A fitted model's guesses for materials that may not exist

With ML-r2SCAN+rVV10, we obtain for a NbN(100) contact to 1L-α-In2Se3 (octahedral In down) an ideal work of separation (unrelaxed) of 1.9 J/m2. Calculations on a Ni(111) contact to 1L-WSi2N4 with ML-r2SCAN+rVV10 yield an ideal work of separation (unrelaxed) of 0.5 J/m2. With ML-r2SCAN+rVV10, we obtain for a VSe2 contact to 1L-phosphorene an ideal work of separation (unrelaxed) of 0.3 J/m2. Calculations on monolayer phosphorene on PtTe2 with ML-r2SCAN+rVV10 yield an ideal work of separation (unrelaxed) of 0.3 J/m2. With ML-r2SCAN+rVV10, we obtain for a RuO2(110) contact to 1L-SnO an ideal work of separation (unrelaxed) of 1.6 J/m2. With ML-r2SCAN+rVV10, we obtain for a Tl(10-10) contact to 1L-WSSe (Se side down) an ideal work of separation (unrelaxed) of 0.4 J/m2. Calculations on a TaS2 contact to 1L-h-BN with ML-r2SCAN+rVV10 yield an ideal work of separation (unrelaxed) of 0.3 J/m2. Calculations on a ZrSiTe contact to 1L-PdSe2 with ML-r2SCAN+rVV10 yield an ideal work of separation (unrelaxed) of 0.3 J/m2. Calculations on a TaC(100) contact to 1L-WSSe (Se side down) with ML-r2SCAN+rVV10 yield an ideal work of separation (unrelaxed) of 0.5 J/m2. Calculations on monolayer WS2 on Ti2CCl2 with ML-r2SCAN+rVV10 yield an ideal work of separation (unrelaxed) of 0.3 J/m2. Calculations on monolayer BiOCl on Cd(10-10) with ML-r2SCAN+rVV10 yield an ideal work of separation (unrelaxed) of 0.3 J/m2. With ML-r2SCAN+rVV10, we obtain for monolayer HfS2 on Ir(111) an ideal work of separation (unrelaxed) of 1.4 J/m2. With ML-r2SCAN+rVV10, we obtain for a PdBi2 contact to 1L-PtS2 an ideal work of separation (unrelaxed) of 0.4 J/m2. Calculations on a Rh(111) contact to 1L-PdSe2 with ML-r2SCAN+rVV10 yield an ideal work of separation (unrelaxed) of 2.7 J/m2. Calculations on monolayer SnO on Cu3Au(111) with ML-r2SCAN+rVV10 yield an ideal work of separation (unrelaxed) of 1.2 J/m2. Calculations on monolayer WSi2N4 on Sb(01-12) with ML-r2SCAN+rVV10 yield an ideal work of separation (unrelaxed) of 0.3 J/m2. With ML-r2SCAN+rVV10, we obtain for a Ru(0001) contact to 1L-antimonene an ideal work of separation (unrelaxed) of 1.9 J/m2. Calculations on a Bi(0001) contact to 1L-GaS with ML-r2SCAN+rVV10 yield an ideal work of separation (unrelaxed) of 0.2 J/m2. With ML-r2SCAN+rVV10, we obtain for monolayer phosphorene on Bi(0001) an ideal work of separation (unrelaxed) of 0.4 J/m2. With ML-r2SCAN+rVV10, we obtain for a CoSi2(111) contact to 1L-ZrS2 an ideal work of separation (unrelaxed) of 0.6 J/m2. With ML-r2SCAN+rVV10, we obtain for monolayer MoTe2 on Ga(010) an ideal work of separation (unrelaxed) of 0.6 J/m2. Calculations on monolayer BiOBr on Au(110) with ML-r2SCAN+rVV10 yield an ideal work of separation (unrelaxed) of 0.5 J/m2. With ML-r2SCAN+rVV10, we obtain for an Os(10-10) contact to 1L-PdS2 an ideal work of separation (unrelaxed) of 4.2 J/m2. With ML-r2SCAN+rVV10, we obtain for an AuAl2(111) contact to 1L-GaTe an ideal work of separation (unrelaxed) of 0.4 J/m2.